Neural-network predictions for known or invented materials (not calculations)

formula	symmetry	case	method	remark	transition level above valence band (0/-1) [eV]
monoclinic Cu1 P2	No. 14	copper vacancy	ML-r²SCAN with HSE06 band edges	further charges may be stable	0.00
hexagonal Rb2 S2	No. 189	interstitial hydrogen	ML-r²SCAN+rVV10 with HSE06 band edges	further charges may be stable	1.18